Predictions of a model fitted to DFT (not simulated directly):

Crystal & Symmetry & Theory & Imaginary part of the dielectric constant due to interband transitions at 3 eV \\
\hline
LaPd₄Sn₆ & No. 121 & ML-r²SCAN & 12.5 \\
Mn₂FePb₃ & No. 65 & ML-r²SCAN & 13.8 \\
N₃Ta₄Y₄ & No. 71 & ML-r²SCAN & 11.1 \\
Fe₅Co₂₄ & No. 2 & ML-r²SCAN & 16.9 \\
Fe7NiIr8Pt8Rh8 & R-3m & ML-r²SCAN & 17.1 \\
LaZrNi₄Ga₂ & No. 187 & ML-r²SCAN & 12.4 \\
Tm₃Pt₂Ge₄ & No. 12 & ML-r²SCAN & 13.2 \\
LaRuSb₂ & No. 65 & ML-r²SCAN+rVV10 & 12.8 \\
Y₅NiIn₂ & No. 55 & ML-r²SCAN & 9.6 \\
YHfZr2P4 & P2/m & ML-r²SCAN & 10.0 \\
InRh₂Te₃ & No. 164 & ML-r²SCAN & 12.6 \\
LiY₂Ge₃ & No. 58 & ML-r²SCAN & 14.7 \\
SrLu₂Cu₆ & No. 191 & ML-r²SCAN & 8.3 \\
Hf₄MoC₅ & No. 166 & ML-r²SCAN & 11.9 \\
MgSn2Sb2 & Cmc21 & ML-r²SCAN & 17.6 \\
Ti₅Os₄ & No. 164 & ML-r²SCAN & 29.6 \\
La₉Y₃HfTi₃Co₈ & No. 115 & ML-r²SCAN & 16.7 \\
Y₄ZrCr₃Sn₁₀Ir₆ & No. 160 & ML-r²SCAN & 14.4 \\
Ce₆C₄BrF & No. 107 & ML-r²SCAN & 7.71 \\
Ca₃Zn₃Ga₂₀Ni₆ & No. 79 & ML-r²SCAN & 17.7 \\
HfGa₇ & No. 139 & ML-r²SCAN & 17.6 \\
Hf₆Si₂P & No. 189 & ML-r²SCAN & 12.0 \\
Mg2Cr2CuSb3Au6 & P-4m2 & ML-r²SCAN & 14.7 \\
Zr₆Ir₂Ga & No. 12 & ML-r²SCAN & 14.9 \\